Values estimated by a neural network for known or invented materials (not calculations)

ML-r2SCAN run on La0.78Al0.22Ox glass (remark: a learned potential made the glass) finished: static dielectric constant ε_0 = 23.1
an ML model of the study of adsorption in HSE06+D4 (starting from r2SCAN's structures) run on (010)-oriented In3Y6Ca4Li2N15 surface (space group Amm2) finished: H adsorption energy (HSE06+D4) = -1.43 eV
ML-r2SCAN run on Fe5Nb2Zr (space group R3m) finished: electrical resistivity at 300 K = 65 μΩ cm
ML-r2SCAN run on (107)-oriented Au2Mn3 surface (space group I4/mmm) finished: E_surf = 1.41 J/m^2
ML-r2SCAN and r2SCAN+rVV10 run on VCdHgSe4 (space group Pbam) finished: high-frequency dielectric constant = 10.2
ML-r2SCAN run on Sr8CoSi4Ge4IrRu6 (space group P-4m2) finished: predicted bandgap energy = 0.00 eV
ML-RPBE run on (010)-oriented MnLa3N2 surface (space group Cmcm) finished: N adsorption energy (RPBE) = -1.23 eV
ML-r2SCAN and r2SCAN+rVV10 run on LiYSrTe2Se (space group Pmc21) finished: static dielectric constant κ = 13.7